ML estimates for real and hypothetical materials.

With ML-r2SCAN+rVV10, we obtain for PtSc2S4 (space group C2/c) a bulk modulus of 85 GPa. With ML-r2SCAN on a learned potential's paths, we obtain for phosphorus vacancy migration in Sr2SbO2(PO4) (space group P21) (ion charge: 3, path: the easiest) a migration energy of 2.2 eV. Calculations on sulfur interstitial migration in ordered Hg0.5Mg0.5S (space group P-4m2) (path: the easiest) with ML-HSE06 on a learned potential's paths yield a migration energy of 0.5 eV. Calculations on N on Te's site in AgAl3As2Te2 (space group P-4m2) (in the growth that favours it most) with ML-r2SCAN+rVV10 with HSE06 band edges (remark: further charges may be stable) yield a formation energy for EF in the middle of the band gap of 2.3 eV. With ML-r2SCAN and r2SCAN+rVV10, we obtain for Ba3ScYS6 (space group R-3c) an optical dielectric constant of 5.4. With ML-r2SCAN+rVV10, we obtain for the (101) facet of Ga2Al2GeP2Te (space group C2) a surface energy σ of 0.9 J m-2. With ML-r2SCAN with HSE06's shift, we obtain for melt-quenched amorphous Hf0.66La0.21Si0.13O1.9 (remark: a learned potential made the glass; this method failed a lab check) a predicted Tauc optical gap of 5.7 eV. Calculations on the interface of ZnO with AlGaN (Al fraction 0.5625), strained to Al0.1875Ga0.8125N (0001) with ML-HSE06 + SOC (remark: this method failed a lab check) yield a conduction band discontinuity ΔEc (positive if higher in the second layer) of 1.1 eV. With ML-r2SCAN+rVV10 with HSE06 band edges, we obtain for V(110)/HfSiO4(101) (zircon structure) a barrier height ΦBn of 2.6 eV. Calculations on HgTe3 (space group C2) with ML-r2SCAN+D4 yield an E_form of 0.0 eV atom⁻¹. Calculations on a potassium-on-barium substitution in double perovskite Ba2TmNbO6 (under the most favorable growth conditions for the defect) with ML-r2SCAN with HSE06 band edges (remark: further charges may be stable) yield a formation energy for EF in the middle of the band gap of -0.4 eV. Calculations on a germanium-on-phosphorus substitution in Ca3Si2P4 (space group P21/c) with ML-HSE06 (remark: further charges may be stable) yield an acceptor ionization energy (0/-1) of 0.7 eV. With ML-r2SCAN+rVV10, we obtain for PH14C10N (space group P4/mbm) a mh* of 4 m₀. Calculations on Hg0.5Zn0.5S0.3125Se0.6875/Si0.96875Sn0.03125 on Si(001) with ML-HSE06 + SOC (remark: this method failed a lab check) yield a valence band discontinuity ΔEv (positive if higher in the first layer) of -0.2 eV. With ML-HSE06, we obtain for ordered CuSe0.5S0.5 (space group I-42d) a predicted bandgap energy of 0.0 eV. Calculations on Rb3Gd2ScO6 (space group C2/m) with ML-r2SCAN yield a mh* of 4 m₀.